interface between TiAl(101) and MoSi2(001)
functional: ML-r²SCAN+rVV10
remark: this method failed a lab check
work of interfacial separation per unit area: 3.67 J m⁻²

interface between Cr(110) and MoSi2(110)
functional: ML-r²SCAN+rVV10
remark: this method failed a lab check
work of interfacial separation per unit area: 4.38 J m⁻²

interface between Co(0001) and TaC(001)
functional: ML-r²SCAN+rVV10
remark: this method failed a lab check
work of interfacial separation per unit area: 3.22 J m⁻²

interface between Fe(110) and SrF2(111)
functional: ML-r²SCAN+rVV10
remark: this method failed a lab check
work of interfacial separation per unit area: 0.58 J m⁻²

interface between Cu(111) and CaWO4(001)
functional: ML-r²SCAN+rVV10
remark: this method failed a lab check
work of interfacial separation per unit area: 0.52 J m⁻²

interface between K(110) and polar orthorhombic hafnia-type ZrO2(110)
functional: ML-r²SCAN+rVV10
remark: this method failed a lab check
work of interfacial separation per unit area: 0.71 J m⁻²

TiN(001) on TiB(210) (FeB structure)
functional: ML-r²SCAN+rVV10
remark: this method failed a lab check
work of interfacial separation per unit area: 2.33 J m⁻²

interface between Tl(0001) and TiSi(110)
functional: ML-r²SCAN+rVV10
remark: this method failed a lab check
work of interfacial separation per unit area: 1.17 J m⁻²

interface between Ag(001) and CaTiO3(100)
functional: ML-r²SCAN+rVV10
remark: this method failed a lab check
work of interfacial separation per unit area: 0.76 J m⁻²

interface between La(111) and CaMoO4(112)
functional: ML-r²SCAN+rVV10
remark: this method failed a lab check
work of interfacial separation per unit area: 2.05 J m⁻²

interface between Pb(111) and LiCl(001)
functional: ML-r²SCAN+rVV10
remark: this method failed a lab check
work of interfacial separation per unit area: 0.24 J m⁻²

interface between CuPd(110) and ZrC(110)
functional: ML-r²SCAN+rVV10
remark: this method failed a lab check
work of interfacial separation per unit area: 3.80 J m⁻²

interface between Ca(001) and LiNbO3(11−20)
functional: ML-r²SCAN+rVV10
remark: this method failed a lab check
work of interfacial separation per unit area: 1.82 J m⁻²

interface between Bi(0001) and C-terminated MoC(0001)
functional: ML-r²SCAN+rVV10
remark: this method failed a lab check
work of interfacial separation per unit area: 1.63 J m⁻²

interface between Zn(0001) and PtCoO2(11−20)
functional: ML-r²SCAN+rVV10
remark: this method failed a lab check
work of interfacial separation per unit area: 1.75 J m⁻²

interface between CuPd(110) and Ni2Si(100)
functional: ML-r²SCAN+rVV10
remark: this method failed a lab check
work of interfacial separation per unit area: 3.48 J m⁻²